In place of calculations or measurements, all entries below give a machine-learned model's estimate of what the named method would yield. Some random noise has been added.

For H at a site normally held by Mo next to an added Fe atom on top of the layer in monolayer MoTe2, ML-HSE06 gives the defect binding energy (pair and separate parts all uncharged, positive means bound) as 2.4 eV.
Note on the Ag(111)/Sr-ended orthorhombic perovskite-type SrHfO3(010) interface with 0.18 ML of Cl (remark: this method failed a lab check: a work of adhesion's change between two substrates): relaxed work of separation with ML-r2SCAN+rVV10 is 0.73 J/m2.
ML-HSE06 predicts the binding energy (neutral pair relative to its separate neutral parts, positive if bound) for the Sb_Si substitutional defect immediately neighbouring Se substituting for Si in Si to be 0.4 eV.
The short answer is that the ML-HSE06 interstitial detachment energy (cost of moving the added interstitial far from the cluster, all species neutral) for Ge (Fd-3m) containing interstitial Fe attached to the Sn4V complex is 2.0 eV.
The entry for the Zr5Ge3/Si(001) interface with an extra Cl atom between lattice sites (remark: an idealized interface) records the ML-r2SCAN segregation energy per atom (most stable interface position minus a position inside the semiconductor) as -4.3 eV.
For reference, the ML-r2SCAN+rVV10 interfacial work of separation (both surfaces relaxed, impurity retained by the one that binds it more strongly) for Cu(001) on TaN-ended ε-Fe2N-type Ta2N(-12-11) with 10.8 atoms of C per square nanometre where the two meet (remark: this method has passed no lab check, and failed one on pairs that react) is 1.58 J/m2.
According to ML-r2SCAN, the segregation energy (best interface site versus semiconductor bulk, negative values favour pile-up) for the Fe_i defect at the interface that Si(111) forms with TiB2 (AlB2 type) (remark: an idealized interface) equals -2.9 eV.
For germanium with a single Si atom replacing Ge sitting right next to interstitial Zn, the neutral-pair binding energy (positive when the pair is more stable than its separate neutral parts) at the ML-HSE06 level of theory is 0.12 eV.
The ML-r2SCAN result for the interfacial work of separation (both surfaces relaxed, impurity retained by the one that binds it more strongly) of Mg(0001) deposited over S at a coverage of 1.21 ML on Ti2N(111) (anti-rutile structure) (remark: not checked against measurements) is 2.46 J/m2.
For a system consisting of the Ag(001)/ZrO2(100) (polar orthorhombic hafnia structure) interface with an amount of S equivalent to 1.08 ML (remark: this method failed a lab check: a work of adhesion's change between two substrates), the ML-r2SCAN+rVV10 relaxed interfacial work of separation is about 0.33 J/m2.
In the ML-r2SCAN description of a single vanadium interstitial at the interface of WSi2 (MoSi2 type) on SiGe(001) (remark: an idealized interface), the interfacial segregation energy is -2.2 eV.
For the neutral-pair binding energy (positive when the pair is more stable than its separate neutral parts) of wurtzite AlN with the Ni_i defect sitting right next to one H atom in place of a host N atom, ML-HSE06 yields 4.6 eV.
At the ML-r2SCAN level, the interfacial segregation energy (energy at the preferred interface site, taking the semiconductor interior as zero) for an interstitial Zn atom at the interface of Si(111) with an overlayer of LaOs2 (remark: an idealized interface) is -1.9 eV.
In the ML-r2SCAN description of one Co atom in an interstitial position at the Si(001) face beneath a layer of amorphous Ta0.7Ga0.3O2.2 (remark: an idealized interface; a learned potential made the glass), the interface segregation energy (lowest-energy interface site minus semiconductor bulk site) is -0.2 eV.
In the case of Ta at an interstitial site at the interface that Si(001) forms with PtSn2 (remark: an idealized interface), the interface segregation energy from ML-r2SCAN is -1.16 eV.
The ML-r2SCAN prediction for the relaxed work of separation (impurity left on the energetically preferred surface) of the Rh(001)-on-quartz-type SiO2(0001) interface carrying F impurities at 8.8e14 cm⁻² (remark: not checked against measurements) is 0.0 J/m2.
ML-r2SCAN puts the segregation energy (energy change on moving the dopant from inside the semiconductor to its most stable interface site) for one F atom in an interstitial position at the interface of amorphous Al0.6Ti0.4O1.7 on Si(001) (remark: an idealized interface; a learned potential made the glass) at -2.6 eV.
The ML-HSE06 prediction for the neutral-state binding energy of W at an interstitial site immediately neighbouring F on the S sublattice in bulk 2H-WS2 is 2.03 eV.
